compound, symmetry, system, functional, remark, result
In3Ga3Sn8, Immm, (103) surface, ML-r2SCAN, -, work function φ 4.12 eV
Ta7Sc4Ge6, "Im-3m, #229", -, ML-r2SCAN, -, ρ(300 K) 84 μΩ-cm
Cu0.48Y0.28Al0.11Si0.13 metallic glass, -, -, ML-r2SCAN, a learned potential made the glass, mass density (ρ) 5.82 g/cc
cadmium pyroantimonate, "P21, #4", "oxygen diffusing interstitially, ion charge: 2, path: the easiest", ML-r2SCAN on a learned potential's paths, -, barrier height for migration 0.99 eV
RhNi3Tm3, "Cmcm, #63", -, ML-r2SCAN, 4f levels left out, estimated Eg 0.00 eV
TiRb4Sb3Te8S2, "P-3m1, #164", "V_Sb^0, Sb-rich growth conditions", ML-r2SCAN+rVV10, -, defect formation energy 1.44 eV
Nd4Si2O7Se3, I41/amd, -, ML-r2SCANh, -, optical permittivity ε_opt 5.03
"β-Ga1.75In0.25O3/β-In0.5Al1.5O3 heterojunction, (001) orientation, at the in-plane lattice constant of β-In0.25Ga1.75O3", -, -, an ML model of a dielectric-dependent hybrid + spin-orbit coupling, this method failed a lab check, conduction band lineup (β-Al1.5In0.5O3 measured from β-In0.25Ga1.75O3) 0.94 eV
monolayer Sb2Te3 on a Sb (01-12) electrode, -, -, ML-r2SCAN+rVV10, -, unrelaxed W_sep 0.37 J m-2
V2B3/AlN (0001) stack, -, -, ML-r2SCAN with HSE06 band edges, this method failed a lab check, n-SBH 2.81 eV
amorphous Ta33Sr27Al27Si13 oxide, -, -, ML-r2SCAN, a learned potential made the glass, estimated E_gap (incl. tail states) 4.11 eV
a-Ge0.17Te0.35S0.48, -, -, ML-r2SCAN+rVV10, a learned potential made the glass, formation energy per atom -0.08 eV per atom